Machine-learning estimates, not calculations

Crystal, Space group, Case, Theory, Remark, Result
HfO2, Pca21, "Re on Hf's site next to interstitial vanadium (V, which isn't a vacancy)", estimated DFT-HSE06, shallow levels aren't counted, (0/−) level relative to the valence band maximum 4.44 eV
SiC, F-43m, "Mg_i diffusion, 3C, charge state +2", surrogate DFT-r2SCAN, -, migration barrier 2.53 eV
alpha-Al2O3, R-3c, C on Al's site next to interstitial Cu, ML-estimated DFT-HSE06, shallow levels aren't counted, (2+/+) level relative to the valence band maximum 4.04 eV
diamond cubic Si, Fd-3m, interstitial N next to interstitial Si, surrogate DFT-HSE06, -, pair binding energy for Fermi energy at the valence band edge (positive means attraction) 2.3 eV
monoclinic Ga2O3, -, (Hf_Ga + Y_Ga) complex, estimated DFT-HSE06, -, pair binding energy for (Hf_Ga–Y_Ga)^{+} from Hf_Ga^{+} + Y_Ga^{0} (positive means attraction) 0.07 eV